At the ML-r²SCAN level, IrGa4Mg12As16 (P1) shows a bulk modulus of 57 GPa.